Rough figures, taken from calculations and perturbed at random

| Compound | Case | Functional | Pair binding energy (Nb_Hf(+1) + O_i(-2) → Nb_Hf–O_i(-1)) [eV] |
|---|---|---|---|
| monoclinic HfO2 | Nb on Hf's site next to interstitial O | approximate HSE06 | 0.7 |